Surrogate-model predictions

| compound | theory | remark | interface separation energy [J/m²] |
|---|---|---|---|
| Ti3AlN(111)/Pt2B(0001) interface | estimated r2SCAN+rVV10 | - | 5.28 |
| MoSi2(110)/Pd(110) interface | estimated r2SCAN+rVV10 | - | 4.32 |
| TaGe2(10-11)/WC(10-10) interface | estimated r2SCAN+rVV10 | - | 2.94 |
| Hf2S(0001)/Mg2V2O7(001) interface | estimated r2SCAN+rVV10 | this method failed a lab check: work of separation | 3.13 |